| Formula | Space group | Theory | Elastic modulus c66 [GPa] |
|---|---|---|---|
| LaNbB2 | Amm2 | ML-DFT-r2SCAN | 95 |